Machine-learning estimates.

[ML-r2SCAN with HSE06 band edges] TaNi3 on AlSb(001) (remark: this method failed a lab check): electron Schottky barrier = 1.05 eV
[ML-r2SCAN with HSE06 band edges] YGa2 on Si(110) (remark: this method failed a lab check): electron Schottky barrier = 0.41 eV
[ML-r2SCAN with HSE06 band edges] YPt2 on β-Ga2O3(-201) (remark: this method failed a lab check): electron Schottky barrier = -0.06 eV
[ML-r2SCAN with HSE06 band edges] Au2Bi deposited on Si(100) (remark: this method failed a lab check): electron Schottky barrier = 0.64 eV
[ML-r2SCAN with HSE06 band edges] Nb3In deposited on GaAs(100) (remark: this method failed a lab check): electron Schottky barrier = 0.59 eV
[ML-r2SCAN with HSE06 band edges] FeNi deposited on 6H-SiC(000-1) (remark: this method failed a lab check): electron Schottky barrier = 1.09 eV
[ML-r2SCAN with HSE06 band edges] La3Sn7 deposited on AlN(000-1) (remark: this method failed a lab check): electron Schottky barrier = 2.99 eV
[ML-r2SCAN with HSE06 band edges] TaCr2 on GaN(10-10) (remark: this method failed a lab check): electron Schottky barrier = 0.71 eV